Estimated by a model fitted to DFT

formula	functional	work per unit area to separate the interface into two free surfaces [J/m²]
HfSiO4(101)/BeO(10-10) junction	surrogate r2SCAN+rVV10	1.06